Surrogate-model predictions

wurtzite GaN (P63mc), Fe on Ga's site next to La on Ga's site by ML-predicted HSE06 -> pairing energy (p-type limit, E<sub>F</sub> = E<sub>v</sub>, positive means attraction) 0.44 eV
monoclinic hafnium oxide, pair made of B incorporated on the Hf sublattice and F incorporated on the O sublattice by estimated HSE06 -> pairing energy ((B<sub>Hf</sub>-F<sub>O</sub>)′ formed from B<sub>Hf</sub>′′ + F<sub>O</sub><sup>•</sup>, positive means attraction) 1.1 eV
molybdenite (molybdenum disulfide) (P6<sub>3</sub>/mmc), pair made of Sc incorporated on the Mo sublattice and an interstitial Cu atom by surrogate HSE06 -> pairing energy ((Sc<sub>Mo</sub>-Cu<sub>i</sub>)<sup>×</sup> formed from Sc<sub>Mo</sub>′ + Cu<sub>i</sub><sup>•</sup>, positive means attraction) 0.71 eV
periclase (magnesium oxide), pair made of Na incorporated on the Mg sublattice and an interstitial vanadium atom by ML-predicted HSE06 -> pairing energy ((Na<sub>Mg</sub>-vanadium<sub>i</sub>)<sup>••</sup> formed from Na<sub>Mg</sub>′ + vanadium<sub>i</sub><sup>•••</sup>, positive means attraction) 1.58 eV
cubic zinc sulfide, pair made of a missing Zn atom and an interstitial Ni atom by ML-estimated HSE06 -> pairing energy ((V<sub>Zn</sub>-Ni<sub>i</sub>)<sup>×</sup> formed from V<sub>Zn</sub>′ + Ni<sub>i</sub><sup>•</sup>, positive means attraction) 2.49 eV
ceria (CeO<sub>2</sub>) (Fm-3m), pair made of an interstitial H atom and an interstitial Na atom by estimated HSE06 -> pairing energy ((H<sub>i</sub>-Na<sub>i</sub>)<sup>•</sup> formed from H<sub>i</sub><sup>×</sup> + Na<sub>i</sub><sup>•</sup>, positive means attraction) 0.19 eV
2H-tungsten diselenide, pair made of F incorporated on the Se sublattice and P incorporated on the Se sublattice by ML-estimated HSE06 -> pairing energy ((F<sub>Se</sub>-P<sub>Se</sub>)<sup>×</sup> formed from F<sub>Se</sub><sup>•</sup> + P<sub>Se</sub>′, positive means attraction) 0.6 eV
4H-silicon carbide, pair made of Te incorporated on the C sublattice and vanadium incorporated on the Si sublattice by ML-predicted HSE06 -> pairing energy (n-type limit, E<sub>F</sub> = E<sub>c</sub>, positive means attraction) 1.11 eV
m-zirconia, pair made of Al incorporated on the Zr sublattice and an interstitial Mn atom by estimated HSE06 -> pairing energy ((Al<sub>Zr</sub>-Mn<sub>i</sub>)<sup>••••</sup> formed from Al<sub>Zr</sub><sup>×</sup> + Mn<sub>i</sub><sup>••••</sup>, positive means attraction) 1.29 eV
germanium-I, pair made of a lattice vacancy and an interstitial vanadium atom by surrogate HSE06 -> pairing energy (neutral defects, positive means attraction) 2.9 eV
bixbyite indium oxide (Ia-3), pair made of Ca incorporated on the In sublattice and Ta incorporated on the In sublattice by ML-HSE06 -> pairing energy ((Ca<sub>In</sub>-Ta<sub>In</sub>)<sup>•</sup> formed from Ca<sub>In</sub>′ + Ta<sub>In</sub><sup>••</sup>, positive means attraction) 0.99 eV
α-quartz SiO2 (P3221), Be on Si's site next to P on Si's site by surrogate HSE06 -> pairing energy ((Be<sub>Si</sub>-P<sub>Si</sub>)′′′ formed from Be<sub>Si</sub>′′ + P<sub>Si</sub>′, positive means attraction) -0.74 eV
2H-aluminum nitride, pair made of Hf incorporated on the Al sublattice and an interstitial Mn atom by ML-HSE06 -> pairing energy ((Hf<sub>Al</sub>-Mn<sub>i</sub>)<sup>••••</sup> formed from Hf<sub>Al</sub><sup>•</sup> + Mn<sub>i</sub><sup>•••</sup>, positive means attraction) -1.49 eV
sinoite (disilicon dinitride oxide), pair made of S incorporated on the O sublattice and a Si-on-O antisite defect by ML-HSE06 -> pairing energy ((S<sub>O</sub>-Si<sub>O</sub>)<sup>×</sup> formed from S<sub>O</sub><sup>×</sup> + Si<sub>O</sub><sup>×</sup>, positive means attraction) 0.57 eV
HfZrO4 (Pc), Ca on Hf's site next to Ta on Zr's site, an ordered alloy by surrogate HSE06 -> pairing energy (E<sub>F</sub> = E<sub>v</sub> + E<sub>g</sub>/2, positive means attraction) 0.45 eV
monoclinic gallium oxide, pair made of S incorporated on the O sublattice and an interstitial N atom by ML-predicted HSE06 -> pairing energy ((S<sub>O</sub>-N<sub>i</sub>)′ formed from S<sub>O</sub><sup>×</sup> + N<sub>i</sub>′, positive means attraction) 0.03 eV
diamond cubic silicon (Fd-3m), pair made of a substitutional K impurity and a substitutional Se impurity by ML-predicted HSE06 -> pairing energy (neutral defects, positive means attraction) 2.78 eV
sapphire (alumina), pair made of As incorporated on the O sublattice and Ca incorporated on the Al sublattice by ML-HSE06 -> pairing energy ((As<sub>O</sub>-Ca<sub>Al</sub>)<sup>•••••</sup> formed from As<sub>O</sub><sup>••••</sup> + Ca<sub>Al</sub><sup>•</sup>, positive means attraction) 3.56 eV
cubic yttrium oxide (Ia-3), pair made of Fe incorporated on the Y sublattice and W incorporated on the Y sublattice by ML-estimated HSE06 -> pairing energy ((Fe<sub>Y</sub>-W<sub>Y</sub>)<sup>×</sup> formed from Fe<sub>Y</sub>′ + W<sub>Y</sub><sup>•</sup>, positive means attraction) 0.77 eV
gallium antimonide-I, pair made of Hf incorporated on the Ga sublattice and Si incorporated on the Ga sublattice by ML-predicted HSE06 -> pairing energy ((Hf<sub>Ga</sub>-Si<sub>Ga</sub>)<sup>••</sup> formed from Hf<sub>Ga</sub><sup>•</sup> + Si<sub>Ga</sub><sup>•</sup>, positive means attraction) -0.19 eV
β-Si3N4 (P63/m), Ti on Si's site next to interstitial Be by surrogate HSE06 -> pairing energy ((Ti<sub>Si</sub>-Be<sub>i</sub>)<sup>×</sup> formed from Ti<sub>Si</sub><sup>×</sup> + Be<sub>i</sub><sup>×</sup>, positive means attraction) 1.74 eV
zinc-blende gallium arsenide (F-43m), pair made of Mo incorporated on the Ga sublattice and an interstitial Co atom by estimated HSE06 -> pairing energy ((Mo<sub>Ga</sub>-Co<sub>i</sub>)<sup>×</sup> formed from Mo<sub>Ga</sub>′ + Co<sub>i</sub><sup>•</sup>, positive means attraction) 0.68 eV
h-BN (P63/mmc), Zn on B's site next to Zr on B's site by ML-estimated HSE06 -> pairing energy ((Zn<sub>B</sub>-Zr<sub>B</sub>)<sup>•</sup> formed from Zn<sub>B</sub><sup>×</sup> + Zr<sub>B</sub><sup>•</sup>, positive means attraction) 0.67 eV
HfSiO<sub>4</sub> (hafnium silicate) (I4<sub>1</sub>/amd), pair made of K incorporated on the Hf sublattice and Mo incorporated on the Si sublattice by ML-HSE06 -> pairing energy (E<sub>F</sub> = E<sub>v</sub> + E<sub>g</sub>/2, positive means attraction) 1.75 eV
hexagonal lanthanum oxide (P-3m1), pair made of Ti incorporated on the La sublattice and an interstitial F atom by estimated HSE06 -> pairing energy ((Ti<sub>La</sub>-F<sub>i</sub>)′′ formed from Ti<sub>La</sub>′ + F<sub>i</sub>′, positive means attraction) 0.28 eV
diamond (carbon), pair made of a substitutional S impurity and an interstitial Li atom by surrogate HSE06 -> pairing energy ((S<sub>C</sub>-Li<sub>i</sub>)′ formed from S<sub>C</sub><sup>×</sup> + Li<sub>i</sub>′, positive means attraction) 3.15 eV
rutile (titanium dioxide), pair made of Ga incorporated on the O sublattice and an interstitial vanadium atom by ML-predicted HSE06 -> pairing energy ((Ga<sub>O</sub>-vanadium<sub>i</sub>)<sup>•••</sup> formed from Ga<sub>O</sub><sup>•</sup> + vanadium<sub>i</sub><sup>••</sup>, positive means attraction) 0.49 eV
zinc-blende SiGe (F-43m), P on Si's site next to interstitial K, an ordered alloy by estimated HSE06 -> pairing energy ((P<sub>Si</sub>-K<sub>i</sub>)<sup>×</sup> formed from P<sub>Si</sub><sup>•</sup> + K<sub>i</sub><sup>•</sup> + 2 e⁻, positive means attraction) 0.17 eV
2H-tungsten disulfide (P6<sub>3</sub>/mmc), pair made of Zr incorporated on the W sublattice and an interstitial Cu atom by surrogate HSE06 -> pairing energy ((Zr<sub>W</sub>-Cu<sub>i</sub>)′ formed from Zr<sub>W</sub>′′ + Cu<sub>i</sub><sup>•</sup>, positive means attraction) 1.26 eV
alpha-quartz GeO2 (P3121), Ca on Ge's site next to Mg on Ge's site by estimated HSE06 -> pairing energy ((Ca<sub>Ge</sub>-Mg<sub>Ge</sub>)′ formed from Ca<sub>Ge</sub>′ + Mg<sub>Ge</sub><sup>×</sup>, positive means attraction) 2.26 eV
InGaZnO<sub>4</sub> (IGZO) (P2/m), pair made of a missing Ga atom and an interstitial Be atom, an ordered alloy by ML-predicted HSE06 -> pairing energy ((V<sub>Ga</sub>-Be<sub>i</sub>)<sup>×</sup> formed from V<sub>Ga</sub>′′ + Be<sub>i</sub><sup>••</sup>, positive means attraction) 3.69 eV
wurtzite zinc oxide, pair made of Ca incorporated on the Zn sublattice and Cu incorporated on the Zn sublattice by ML-predicted HSE06 -> pairing energy (neutral defects, positive means attraction) 0.08 eV